Predictions of a model fitted to DFT for possibly hypothetical materials (not first-principles results).

TiMnRu2 (P4/mmm)
functional: ML-r2SCAN
C13: 148 GPa